Approximate values from a learned model for known or invented materials:

With ML-DFT-HSE06, we obtain for CsNbO<sub>3</sub> (space group No. 12) a heat of formation of -2.57 eV per atom.